1. Rb3AuGe4 (Pmmn), In(Ge), in the growth regime where the defect forms most readily: ML-r²SCAN with HSE06 band edges (remark: further charges may be stable) formation energy with Fermi level in mid gap 0.6 eV
2. ScW2S4 (C2/m): ML-r²SCAN+U bulk modulus 101 GPa
3. Ba2P4O12·6H2O (P-1): ML-DFT-r2SCAN electron effective mass 0.5 electron masses
4. Ge(SO3)2 (P2_1/c), F(O): ML-r²SCAN with HSE06 band edges (remark: further charges may be stable) transition level above valence band (+1/0) 2.5 eV
5. YAlAs2 (I-42d), Ge on As's site: ML-r²SCAN+rVV10 with HSE06 band edges (remark: further charges may be stable) transition level above valence band (0/-1) 0.5 eV
6. monolayer BiOBr supported on Al (100): ML-r²SCAN+rVV10 unrelaxed work of separation 0.3 J/m²
7. WFeCl5 homobilayer: ML-r²SCAN+rVV10 (remark: this method failed a lab check) work of separation 0.21 J/m²
8. ScPd on GaSb(001): ML-DFT-r2SCAN interface energy 0.2 J/m²
9. AgGeP2Se6 homobilayer: ML-r²SCAN+rVV10 (remark: this method failed a lab check) work of separation 0.27 J/m²
10. HfGeO4 (001) (I4_1/a) on top of GdAlO3 (110) (Pnma): ML-r²SCAN+rVV10 (remark: this method failed a lab check) work of separation 1.9 J/m²
11. film of Zr2Pd on AlP (110): ML-DFT-r2SCAN interface energy 0.1 J/m²
12. CaLuZn2 (P4/mmm): ML-DFT-r2SCAN (remark: without LO-TO splitting) highest zone-center phonon 183 cm⁻¹
13. film of BaGe on Si (110), with Sb segregated at the interface: ML-r²SCAN with HSE06 band edges (remark: this method failed a lab check) electron barrier 0.4 eV
14. P63/mmc InGaO3(0001) on R-3m SrNiF6(11-20): ML-r²SCAN+rVV10 with HSE06 band edges valence offset (film less substrate) 2.4 eV
15. ZrSi2O6 (C2/c): ML-DFT-r2SCAN electronic permittivity 3.0
16. ZrMoO4 (Pnna), one zirconium and one molybdenum atom with their lattice sites swapped, charge: 0: ML-DFT-r2SCAN energy to exchange two nearby atoms 1.0 eV
17. amorphous Hf64Al20La16 oxide: ML-DFT-r2SCAN (remark: a learned potential made the glass) static dielectric constant 18
18. amorphous Ta47Si38Y15 oxynitride with 40% N: ML-DFT-r2SCAN (remark: a learned potential made the glass) formation energy -2.2 eV/atom
19. Bi (P6_3/mmc), Ga in dilute solid solution: ML-r²SCAN+rVV10 heat of solution from its element 0.6 eV
20. monolayer MoS2 supported on Rh (100): ML-r²SCAN+rVV10 with HSE06 band edges (remark: this method failed a lab check) electron barrier 0.9 eV
21. P21/c La2SiO5(100) on Fm-3m Rh(111): ML-r²SCAN+rVV10 (remark: this method failed a lab check) work of separation 1.3 J/m²
22. bcc Mo, Sn in dilute solid solution: ML-DFT-r2SCAN heat of solution from its element 0.6 eV
23. CdV2O6 (C2/m): ML-r²SCAN+U bulk modulus 85 GPa
24. Sr0.65Ti0.23Ta0.12Ox glass: ML-r²SCAN+rVV10 (remark: a learned potential made the glass) formation energy -3.3 eV/atom